Estimates, from a fitted model

# ML-estimated rigidity [GPa]; ML-estimated Debye temperature [K]; ML-estimated average volume per atom [Å³]
Mn$_{11}$Ge$_{19}$ is 56, 380, 14.9
La$_2$CaBeO$_5$ is 69, 460, 12.8
NiH$_2$ is 60, 590, 5.8
Sr4LaMn2FeO11 is 64, 430, 12.8
Ga$_7$Ir is 43.8, 280, 17.4
VCo is 71, 420, 12.2
Ni$_5$BiC$_2$ is 56, 300, 11.3
La$_2$GaNi$_9$ (P6/mmm, #191) is 56, 360, 14.6
Mn$_2$N$_2$O is 56, 470, 11.0
Er$_2$B$_5$Sb$_3$F$_{30}$ is 10.9, 230, 14.7
Nd$_2$BaGa$_2$O$_7$ is 73, 450, 13.4
Zn$_2$S$_4$Ge (P2$_1$/m, #11) is 25.5, 310, 21
V$_{0.84}$Mo$_{0.16}$O$_2$ is 66, 550, 11.0
Ba0.017Ca0.983GeO3 is 110, 680, 10.6
Tl$_2$O$_5$ is 27.4, 220, 13.7
Te$_{0.02}$Mg$_3$Sb$_{1.98}$ (P$\bar{3}$m1, #164) is 15.5, 230, 26
Ni$_4$Sb$_{2.53}$Sn$_{9.47}$ is 37.9, 240, 22
NiMnSeO$_6$ is 51, 460, 11.1
YbZnNi4 is 58, 320, 13.4
V6CrSbO19 is 30.6, 400, 14.3
K8Co2O7 is 12.6, 260, 19.8
La$_{0.743}$Fe$_{2.81}$Mn$_{1.19}$Sb$_{12}$ (Im$\bar{3}$, #204) is 52, 290, 23
CrCoCu is 80, 440, 11.7
Br$_2$Eu (Fm$\bar{3}$m, #225) is 12.4, 160, 32
SiBMo is 177, 720, 11.3
Pr$_2$Al$_3$Sb$_3$O$_{15}$ is 79, 520, 11.9
BaC$_{10}$ is 91, 570, 11.2
ZrC$_{0.7872}$Sb$_{0.0328}$ is 125, 560, 14.4
Cs$_3$SrBr$_5$ is 7.2, 130, 42
PrTlO$_3$ is 48.6, 320, 14.7
TeF6 is 7.7, 180, 15.2
RhSe$_{0.01}$S$_{0.99}$F is 34.1, 300, 14.9